ML estimates (not simulated directly)

We ran ML-r2SCAN+rVV10 on In2Nb3S6 in R32, no. 155 and found that its shear modulus is 27.3 GPa.
When CaYCu2Si4 in Amm2, no. 38 is calculated with ML-r²SCAN, the bare plasma frequency ωpl is 4.06 eV.
When Li on Sr's site in SrZnAsF in P4/nmm is calculated with ML-r2SCAN with HSE06 band edges (remark: further charges may be stable), the (0/-) charge transition level above the VBM is 0.03 eV.
When ordered Mg0.25Zn0.75Au in I4/mmm, no. 139 is calculated with ML-r²SCAN, the bulk modulus is 121 GPa.
When a neutral calcium vacancy in CaPd2Ge2 in I4/mmm, no. 139 (Ca-rich) is calculated with ML-r²SCAN, the formation enthalpy is 3.58 eV.
When 6H-SiC (0001) covered by Ca is calculated with ML-r2SCAN with HSE06 band edges (remark: this method failed a lab check), the ΦBn is 0.99 eV.
When an amorphous Be0.6Hf0.4O1.4 gate dielectric on InP is calculated with ML-r2SCAN with hybrid band edges (remark: a learned potential made the glass; this method failed a lab check), the barrier height for electrons going from InP to Be0.6Hf0.4O1.4 is 3.16 eV.
When CdZnWO4F2 in P2/c, no. 13 is calculated with ML-r2SCANh, the electronic part of the relative permittivity (εel) is 3.63.
We ran ML-r²SCAN on LaYOxNy glass (La:Y = 74:26, O:N = 60:40) (remark: a learned potential made the glass) and found that its εs is 26.7.
We ran ML-r2SCAN+rVV10 on amorphous Ge48Sb8S35Se9 (remark: a learned potential made the glass) and found that its elastic modulus is 37.1 GPa.
We ran an ML model of a dielectric-dependent hybrid+SOC on the Ba0.5Sr0.5Sn0.5Ge0.5O3/PbTiO3 interface, strained to SrTiO3 (001) (remark: this method failed a lab check) and found that its barrier height for electrons going from Ba0.5Sr0.5Sn0.5Ge0.5O3 to PbTiO3 is 1.09 eV.
We ran ML-r²SCAN on Ti63Al in Fmm2, no. 42 and found that its formation energy from the elements is 0.02 eV atom⁻¹.
When Si4Cu3 in P6/mmm, no. 191 is calculated with ML-r²SCAN, the estimated band gap is 0.00 eV.
When La6Al2SiS14 in P3, no. 143 is calculated with ML-r²SCAN, the bulk modulus is 63 GPa.
When the PtTe/1L PtSe2 contact is calculated with ML-r2SCAN+rVV10 with HSE06 band edges (remark: this method failed a lab check), the ΦBn is 0.84 eV.
When Zr3TiMn12Pd in Imm2, no. 44 is calculated with ML-r²SCAN, the formation energy from the elements is -0.11 eV atom⁻¹.